Machine-learning estimates, not calculations

ML-r2SCAN run on 3C-SiC, +2 state of Cu(i) finished: migration energy = 2.01 eV